1. YErS2(10-14) in R-3m, rhombohedral: ML-r²SCAN E_surf 0.69 J m⁻²
2. Mo9B2O4(0001) in P-3c1, trigonal: ML-r²SCAN E_surf 1.42 J m⁻²
3. MnCu2Ag(111) in Fm-3m, cubic: ML-r²SCAN E_surf 1.46 J m⁻²
4. ScSbO4(110) in I41md, tetragonal: ML-r²SCAN E_surf 1.26 J m⁻²